- Ca2CuSn3 (space group Pmma): ML-r2SCAN estimated band gap 0.0 eV
- monoclinic P3N5(111) surface (space group C2/c), from the bulk band edges: ML-r2SCAN ionization energy 6.5 eV
- tetragonal MgZr2Au2 (space group P4/mbm): ML-r2SCAN plasma frequency 3.1 eV
- IrSiSe (space group P21/c): ML-r2SCAN (remark: without LO-TO splitting) top optical phonon 492 cm-1
- In0.625Al0.375P/In0.625Ga0.375As (substrate: GaSb(001)): ML-HSE06 + spin-orbit coupling (remark: this method failed a lab check) hole barrier from the first layer into the second -0.4 eV
- non-crystalline Ge24Si24Te52: ML-r2SCAN+rVV10 (remark: a learned potential made the glass) density 4.7 g/cm³
- trigonal Ag2Tb6N5 (space group P-3m1): ML-LDA energy of formation -1.6 eV/atom
- orthorhombic Ge4H6O2N4 (space group Cmcm): ML-r2SCAN+rVV10 shear modulus 19 GPa
- NiAl (110)/1L PtTe2 contact: ML-r2SCAN+rVV10 with HSE06 band edges (remark: this method failed a lab check) electron barrier 0.9 eV
- monoclinic Ca3SnCl2 (space group C2/m): ML-HSE06 estimated band gap 0.7 eV
- tetragonal Ba2InO3F (space group P4/nmm): ML-r2SCAN static permittivity 21
- In0.5Al0.4375Ga0.0625As/AlAs0.3125Sb0.6875 on GaSb(001): ML-HSE06 + spin-orbit coupling (remark: this method failed a lab check) hole barrier from the first layer into the second -0.2 eV
- triclinic ScAl2B28(021) surface (space group P1): ML-r2SCAN ionization energy 4.5 eV
- triclinic AgTi4(PO4)6 (space group P-1): ML-PBE0 estimated band gap 2.3 eV
- YbAl6Fe2CoSi5 (space group P4/mmm): ML-PBEsol phonon-limited resistivity at 300 K 38 μΩ cm
- non-crystalline Sb22Se28Te50: ML-r2SCAN+D3 (remark: a learned potential made the glass) estimated gap without tail states 0.9 eV